Estimated by a model fitted to DFT

YbSi2(10-11) on SrGeTeO6(11-22); estimated r2SCAN+rVV10 (remark: this method failed a lab check: work of separation); work of separation W_sep: 2 J/m²
LiTl(100) on bcc W(100); estimated r2SCAN+rVV10; work of separation W_sep: 2.6 J/m²
NiSi(001) on Ca4Sb2O(001); estimated r2SCAN+rVV10 (remark: this method failed a lab check: work of separation); work of separation W_sep: 1.3 J/m²
interface between Pt3Sn(111) and Pb-terminated PbTiO3(100); estimated r2SCAN+rVV10 (remark: this method failed a lab check: a work of adhesion's change between two substrates); work of separation W_sep: 0.8 J/m²